Calculated results with some random noise added

formula, space group, system, method, "complex binding energy ((Y_{Al}–Y_{Al})′ formed from Y_{Al}^× + Y_{Al}^× + e⁻, isolated defects minus complex) [eV]"
alpha-Al2O3, R-3c, Y on Al's site next to Y on Al's site, approximate HSE06, 0.48